Values estimated by a neural network for materials that may not exist.

| Compound | Space group | Theory | C_abs/V of a small sphere in water (400–700 nm) [μm²/μm³] |
|---|---|---|---|
| Hf4C2PbSe | P-6m2, hexagonal | ML-r2SCAN | 18.3 |
| SrLa2AlHg intermetallic | P4/mmm, tetragonal | ML-r2SCAN+rVV10 | 25.5 |
| ScVSn4 intermetallic | I4/mcm, tetragonal | ML-r2SCAN | 11.2 |
| Hf18Zr7B3Pd3C12 | Cmcm, orthorhombic | ML-r2SCAN | 16.5 |
| barium aluminum silicide Ba3Al3Si2 | Cmcm, orthorhombic | ML-r2SCAN | 14.0 |
| calcium iridium zinc germanide CaIr2Zn3Ge2 | P3m1, trigonal | ML-r2SCAN | 18.0 |
| Ba3Co5 intermetallic | P63/mmc, hexagonal | ML-r2SCAN | 16.8 |
| Sc8Cu2Ru3Rh3 intermetallic | P-4m2, tetragonal | ML-r2SCAN | 19.0 |